Neural-network predictions for known or invented materials.

BaScSb (space group Pnma, no. 62)
functional: ML-DFT (r2SCAN)
cohesive energy with spin-orbit coupling: 3.82 eV/atom

Ag2Mg2Cl7 (space group P-1)
functional: ML-DFT (r2SCAN)
hole density of states mass: 5.9 m_e